Estimates for ideal, clean interfaces

Q: What does ML-estimated r²SCAN+rVV10 give for a film of K(110) on MgCO3(10−14) (calcite structure) (remark: this method failed a lab check: a work of adhesion's change between two substrates)?
A: The interfacial cleavage energy is 0.53 J m-2.

Q: What does ML-estimated r²SCAN+rVV10 give for hexagonal Ru(10-11) on a hexagonal ZrB2(0001) substrate?
A: The work of separation (WoS) is 5.64 J m-2.

Q: What does ML-estimated r²SCAN+rVV10 give for tetragonal Cr5B3(001) on an antifluorite Mg2Si(111) substrate (remark: this method failed a lab check: work of separation)?
A: The work of separation (WoS) is 2.86 J m-2.

Q: What does ML-estimated r²SCAN+rVV10 give for rock-salt TbAs(100) on a cubic TaN(100) substrate?
A: The work of separation (WoS) is 1.51 J m-2.

Q: What does ML-estimated r²SCAN+rVV10 give for L12 VRh3(100) on a rhombohedral Bi(0001) substrate?
A: The work of separation (WoS) is 2.45 J m-2.

Q: What does ML-estimated r²SCAN+rVV10 give for Fd-3m PrPt2(100) on Pnma ZrGe(110)?
A: The work of separation (WoS) is 3.02 J m-2.

Task: estimate the ML-estimated r²SCAN+rVV10 result for hexagonal WC(10-10) on a hexagonal Li3P(0001) substrate (remark: this method failed a lab check: work of separation).
Answer: work of separation (WoS) 0.95 J m-2

Task: estimate the ML-estimated r²SCAN+rVV10 result for tetragonal MoO2(101) on a fluorite CaF2(110) substrate (remark: this method failed a lab check: work of separation).
Answer: work of separation (WoS) 1.28 J m-2

Task: estimate the ML-estimated r²SCAN+rVV10 result for bcc Ta(110) on a cubic ScPtSb(110) substrate (remark: this method failed a lab check: work of separation).
Answer: work of separation (WoS) 3.54 J m-2

Task: estimate the ML-estimated r²SCAN+rVV10 result for rhombohedral KLaO2(0001) on a trigonal Tm2O2S(0001) substrate.
Answer: work of separation (WoS) 0.41 J m-2

Task: estimate the ML-estimated r²SCAN+rVV10 result for cubic CoSi2(111) on a rhombohedral RbPrSe2(0001) substrate (remark: this method failed a lab check: work of separation).
Answer: work of separation (WoS) 0.42 J m-2

Q: What does ML-estimated r²SCAN+rVV10 give for P4/mmm CuAu(101) on F-43m Li2AgSb(110) (remark: this method failed a lab check: work of separation)?
A: The work of separation (WoS) is 1.73 J m-2.

Q: What does ML-estimated r²SCAN+rVV10 give for orthorhombic SrRuO3(100) on a tetragonal FePt(001) substrate?
A: The work of separation (WoS) is 2.51 J m-2.

Task: estimate the ML-estimated r²SCAN+rVV10 result for orthorhombic BaPd(010) on a monoclinic TaON(100) substrate (remark: this method failed a lab check: work of separation).
Answer: work of separation (WoS) 1.26 J m-2

Task: estimate the ML-estimated r²SCAN+rVV10 result for tetragonal CrO2(101) on a loellingite FeAs2(010) substrate (remark: this method failed a lab check: work of separation).
Answer: work of separation (WoS) 1.27 J m-2

Task: estimate the ML-estimated r²SCAN+rVV10 result for C15 YRh2(100) on a tetragonal CoPt(001) substrate.
Answer: work of separation (WoS) 4.18 J m-2

Q: What does ML-estimated r²SCAN+rVV10 give for cubic LuNiSb(110) on an orthorhombic GeSe(001) substrate?
A: The work of separation (WoS) is 1.19 J m-2.

Task: estimate the ML-estimated r²SCAN+rVV10 result for cubic BaMoO3(110) on a cubic SnTe(110) substrate (remark: this method failed a lab check: work of separation).
Answer: work of separation (WoS) 0.62 J m-2

Q: What does ML-estimated r²SCAN+rVV10 give for rhombohedral MoB2(10-11) on a CsCl-type LiTl(110) substrate?
A: The work of separation (WoS) is 2.24 J m-2.

Q: What does ML-estimated r²SCAN+rVV10 give for cubic ScPd3(111) on a hexagonal Ta3AlC2(0001) substrate?
A: The work of separation (WoS) is 4.37 J m-2.

Task: estimate the ML-estimated r²SCAN+rVV10 result for cubic Mo3Si(111) on a cubic Ge(111) substrate (remark: this method failed a lab check: work of separation).
Answer: work of separation (WoS) 3.41 J m-2

Q: What does ML-estimated r²SCAN+rVV10 give for tetragonal CuAl2(110) on an α-Cr2O3(0001) substrate (remark: this method failed a lab check: work of separation)?
A: The work of separation (WoS) is 3.12 J m-2.

Q: What does ML-estimated r²SCAN+rVV10 give for I4/mmm NbPd3(001) on Fd-3m LaRu2(100)?
A: The work of separation (WoS) is 4.39 J m-2.

Q: What does ML-estimated r²SCAN+rVV10 give for tetragonal NbAs(001) on a tetragonal ZnP2(001) substrate (remark: this method failed a lab check: work of separation)?
A: The work of separation (WoS) is 2.15 J m-2.